Formula, Space group, System, Theory, VBM depth below vacuum [eV]
ordered K1.5Na0.5SiTe4 (112) surface, "Immm, No. 71", -, ML-r²SCAN+rVV10, 4.6
ZnBeAlAsN4 (010) surface, "Pc, No. 7", -, ML-DFT (r2SCAN), 5.7
C8H20Br2N2 (110) surface, "Cm, No. 8", -, ML-r²SCAN+rVV10, 6.2
ordered Al0.5In0.125Ga0.375P (001) surface, "P-4m2, No. 115", -, ML-DFT (r2SCAN), 5.4
C8H8N2O, P-1, (001) surface, ML-r²SCAN+rVV10, 5.3
Na3InSb2 (110) surface, "P2_1/c, No. 14", -, ML-DFT (r2SCAN), 3.6
Mg3GaN3, C2/m, (11-2) surface, ML-DFT (r2SCAN), 4.1
Ti3O5 (trititanium pentaoxide), "Cmcm, No. 63", (001)-oriented surface, ML-DFT (r2SCAN), 3.9
Ca2SnS4 (201) surface, "Cmmm, No. 65", -, ML-r²SCAN+rVV10, 5.7
Gd3CuSnS7 (100) surface, "I4mm, No. 107", -, ML-DFT (r2SCAN), 5.4
Tl2Bi2O(AsO4)2 (41-1) surface, "P2_1/c, No. 14", -, ML-DFT (r2SCAN), 5.8
Ga6SeS2N12 (112) surface, "P4_2/mcm, No. 132", -, ML-DFT (r2SCAN), 5.3